1. FeYAuIn (P4mm): ML-r²SCAN interband ε2 (3 eV) 12.4
2. Ga₂Ba₂Ge (P4/mbm): ML-r²SCAN interband ε2 (3 eV) 11.0
3. Ba₄InNi₄Au₃ (Pmmm): ML-r²SCAN interband ε2 (3 eV) 8.3
4. Sr₂AlAs₂Ru₄Pt₅ (Pm): ML-r²SCAN interband ε2 (3 eV) 13.4
5. La₂Ag₃NbAl₄ (P4̄m2): ML-r²SCAN interband ε2 (3 eV) 10.0
6. Ti₃Si₄W₁₄ (Amm2): ML-r²SCAN interband ε2 (3 eV) 20.8
7. Rh₅Ge₃ (Pbam): ML-r²SCAN interband ε2 (3 eV) 13.9
8. GdVSi (P4/nmm): ML-r²SCAN interband ε2 (3 eV) 14.0
9. Hf6Fe9Sn8Ir5 (P31m): ML-r²SCAN interband ε2 (3 eV) 16.4
10. Mg₇Al₅Sn₆SbPd₁₂ (Cm): ML-r²SCAN interband ε2 (3 eV) 11.0
11. MnMo₆Se₈ (R3̄): ML-r2SCAN+rVV10 interband ε2 (3 eV) 14.0
12. Ni3As2 (P-4m2): ML-r²SCAN interband ε2 (3 eV) 10.4